# Estimates from a network trained on simulations for materials that may not exist (not simulated directly)

FeIn3O6 in Ia-3 was studied in ML-DFT (r2SCAN), where its shear modulus equals 70 GPa.
Within ML-DFT (r2SCAN), sodium niobate in Pnma is found to have a shear modulus of 87 GPa.